Values estimated by a neural network for known or invented materials (not first-principles results)

1. triclinic Li2SrNa2OF4 in #2: ML-DFT-r2SCAN shear modulus G 29.2 GPa
2. RbScTe4W3S4 in P63/mmc: ML-r2SCAN+rVV10 effective mass of electrons 0.70 m₀
3. Bi3GeS6 in Imma: ML-r2SCAN+rVV10 estimated energy gap 0.00 eV
4. rhodium metal, dilute Ag impurity: ML-DFT-r2SCAN dissolution energy from the elemental solute 1.13 eV
5. monoclinic CaGeN2 in #12, N-site vacancy: ML-DD-RSH-CAM (remark: further charges may be stable) (0/1−) thermodynamic transition level above the valence band edge 3.22 eV
6. cubic strontium titanium oxide Sr6TiO8 in #225, Nb incorporated on the Ti sublattice, in the growth that favours it most: ML-r2SCAN with HSE06 band edges (remark: further charges may be stable) defect formation enthalpy with the Fermi energy at midgap -1.38 eV
7. tetragonal InTe2Br5 in #140: ML-r2SCAN+rVV10 effective mass of electrons 0.48 m₀
8. MnZrHfO5 in Cc: ML-r2SCAN+rVV10 heat of formation -3.29 eV atom⁻¹
9. amorphous Ge0.66In0.34O1.83: ML-r2SCAN with HSE06's shift (remark: a learned potential made the glass; this method failed a lab check) estimated Tauc-plot optical bandgap 3.23 eV
10. tetragonal Y-Mg-Mn-Pd compound YMgMnPd in #139: ML-DFT-r2SCAN plasma frequency 3.54 eV
11. Al0.4375Ga0.5625As0.6875P0.3125/Al0.625Ga0.375As0.0625P0.9375 heterojunction, coherently strained to (001)-oriented Al0.625Ga0.375As: ML-HSE06 with spin–orbit coupling (remark: this method failed a lab check) Ec(second layer) - Ec(first layer) -0.37 eV
12. triclinic palladium hafnium oxide PdHf3O8 in #2, Pd–Hf antisite pair, charge: 0: ML-DFT-r2SCAN site-exchange energy for two neighboring atoms 1.16 eV
13. amorphous silicon niobium aluminum oxynitride (Nb/(Si+Nb+Al) = 0.31, Al/(Si+Nb+Al) = 0.09, N/(N+O) = 0.11): ML-DFT-r2SCAN (remark: a learned potential made the glass) estimated Eg (with band tails) 2.63 eV
14. tetragonal Sc-Zr-Ga compound ScZr2Ga4 in #139: ML-DFT-r2SCAN compression modulus 104 GPa
15. orthorhombic terbium ruthenium phosphide TbRu2P2 in #62: ML-DFT-r2SCAN compression modulus 185 GPa
16. amorphous SiO2/HfO2 gate stack with 75% Pb–25% W oxide dipole layer: ML-DFT-r2SCAN (remark: a learned potential made the glass; this method failed a lab check; the HfO2 is largely crystalline) change in threshold voltage -0.729 V
17. Bi(01-12) (R-3m) contact to SiO2(100) (P4_32_12): ML-r2SCAN+rVV10 with HSE06 band edges (remark: this method failed a lab check) ΦBn 3.56 eV
18. TaN(11-20) (P-62m) contact to AlSb(100) (F-43m), lattice match 2: ML-r2SCAN+rVV10 with HSE06 band edges (remark: this method failed a lab check) ΦBn 1.24 eV
19. rhombohedral Sr3As2O8 in #166: ML-r2SCAN+rVV10, quasi-harmonic to first order αV/3 at room temperature (r2SCAN) 15.3 ppm/K
20. TiMoC2 in R3m, neutral C vacancy, C-rich: ML-DFT-r2SCAN defect formation energy 0.69 eV
21. monoclinic ordered SrZn0.5Cd0.5Au6 in #8: ML-DFT-r2SCAN shear modulus G 19.1 GPa
22. cubic ordered Mg2Sn0.0625Si0.9375 in #229, Sn-site vacancy: ML-r2SCAN with HSE06 band edges (remark: further charges may be stable) (0/1−) thermodynamic transition level above the valence band edge 0.46 eV
23. FeCo(110) (Pm-3m) contact to CaMg2Bi2(0001) (P-3m1): ML-r2SCAN+rVV10 with HSE06 band edges (remark: this method failed a lab check) ΦBn 0.41 eV
24. cubic Dy-Mg-Pd-Pt compound DyMgPdPt (111) in #216: ML-DFT-r2SCAN surface formation energy 1.22 J m⁻²